## monoclinic NaSn₃Se₆ in C2/m
ML-r²SCAN results
plasma frequency: 2.3 eV

## La2Pt6Sn in C2/m
ML-r²SCAN results
plasma frequency: 3.3 eV